* GaY3F12 (space group Cmc2_1, No. 36): ML-DFT (r2SCAN) static dielectric constant 7.4